ML estimates for possibly hypothetical materials (not simulated directly):

With ML-r²SCAN, we obtain for FePt2Cu3 (space group Fddd) an incompressibility of 198 GPa. With ML-r2SCAN+rVV10, we obtain for Cu6TaNbS8 (space group P-4m2) an incompressibility of 46.3 GPa. With ML-r²SCAN, we obtain for LiMg6Ca (space group C2/m) an incompressibility of 31.1 GPa. Calculations on Fr2Zn3F8 (space group C2/m) with ML-r²SCAN yield an incompressibility of 40.4 GPa. Calculations on NaCuPS4 (space group I4/mcm) with ML-r2SCAN+D4 yield an incompressibility of 23.4 GPa. Calculations on Sr4Mn2S3Br4O (space group P1) with ML-r²SCAN yield an incompressibility of 37.7 GPa. Calculations on Sc2Hf2Al (space group Cmcm) with ML-r²SCAN yield an incompressibility of 83 GPa. Calculations on NdNi2Al5 (space group Immm) with ML-r²SCAN yield an incompressibility of 107 GPa.